Surrogate-model predictions

orthorhombic RuB2(001) covered by hexagonal TaB2(10-11) by ML-predicted r²SCAN+rVV10 -> work of separation 3.23 J m⁻²
trigonal GaPO4(0001) covered by fcc Cu(111) by ML-predicted r²SCAN+rVV10 (remark: this method failed a lab check: work of separation) -> work of separation 1.55 J m⁻²
P63/mmc AuSn(10-11) on P4/mcc TaTe4(100) by ML-predicted r²SCAN+rVV10 -> work of separation 0.73 J m⁻²
rock-salt LiH(100) covered by rhombohedral CaUO4(01-12) by ML-predicted r²SCAN+rVV10 -> work of separation 0.73 J m⁻²
orthorhombic Ag2O3(110) covered by cubic CoSi2(110) by ML-predicted r²SCAN+rVV10 (remark: this method failed a lab check: work of separation) -> work of separation 4.91 J m⁻²
perovskite LaRhO3(001) covered by orthorhombic CaZrO3(100) by ML-predicted r²SCAN+rVV10 -> work of separation 3.03 J m⁻²
tetragonal BaTiO3(110) covered by cubic PbS(111) by ML-predicted r²SCAN+rVV10 -> work of separation 0.34 J m⁻²
orthorhombic Y3Ge5(011) covered by tetragonal Zr3Si(100) by ML-predicted r²SCAN+rVV10 -> work of separation 3.16 J m⁻²